Surrogate-model predictions

surrogate r2SCAN+rVV10 run on HoTl(100) (Pm-3m)/RuSe2(100) (Pa-3) stack (remark: this method failed a lab check: work of separation) finished: work of separation = 3 J/m^2
surrogate r2SCAN+rVV10 run on Fm-3m KBr(100) on R-3m CdCl2(0001) finished: work of separation = 0.17 J/m^2
surrogate r2SCAN+rVV10 run on Na(110) (Im-3m)/Rh(111) (Fm-3m) stack finished: work of separation = 1.63 J/m^2
surrogate r2SCAN+rVV10 run on NiSi(001) (Pnma)/CuSe2(001) (Pnnm) stack finished: work of separation = 1.62 J/m^2
surrogate r2SCAN+rVV10 run on Ti3Al(0001) (P6_3/mmc)/LaOF(100) (P4/nmm) stack (remark: this method failed a lab check: work of separation) finished: work of separation = 1.38 J/m^2
surrogate r2SCAN+rVV10 run on Re(0001) (P6_3/mmc)/Cu2CdSnTe4(101) (I-42m) stack (remark: this method failed a lab check: work of separation) finished: work of separation = 2.21 J/m^2
surrogate r2SCAN+rVV10 run on R32 Ni3Se2(10-11) on Cmcm TlI(111) (remark: this method failed a lab check: work of separation) finished: work of separation = 0.48 J/m^2
surrogate r2SCAN+rVV10 run on P63/mmc Zn(0001) on Pm-3n W(100) finished: work of separation = 3.45 J/m^2
surrogate r2SCAN+rVV10 run on Ti(0001) (P6_3/mmc)/Mg4Ta2O9(0001) (P-3c1) stack (remark: this method failed a lab check: work of separation) finished: work of separation = 2.26 J/m^2
surrogate r2SCAN+rVV10 run on Ta2Te3(20-1) (C2/m)/HfO2(110) (Fm-3m) stack (remark: this method failed a lab check: work of separation) finished: work of separation = 0.4 J/m^2
surrogate r2SCAN+rVV10 run on Rb2O(110) (Fm-3m)/AlTaO4(010) (Pbcn) stack finished: work of separation = 1.55 J/m^2
surrogate r2SCAN+rVV10 run on R-3c LaCuO3(01-12) on P6322 Ni3N(0001) finished: work of separation = 3.82 J/m^2
surrogate r2SCAN+rVV10 run on Mo(110)–β-gallia-structured Ga2O3(010) interface (remark: this method failed a lab check: a work of adhesion's change between two substrates) finished: work of separation = 2.96 J/m^2
surrogate r2SCAN+rVV10 run on HfTe3(001) (P2_1/m)/BiInO3(110) (Pna2_1) stack (remark: this method failed a lab check: work of separation) finished: work of separation = 0.32 J/m^2
surrogate r2SCAN+rVV10 run on R-3m PtCoO2(0001) on I4/mcm Nb5Si3(101) finished: work of separation = 6.3 J/m^2
surrogate r2SCAN+rVV10 run on Fm-3m Al(110) on Pnma SrNbO3(100) finished: work of separation = 1.91 J/m^2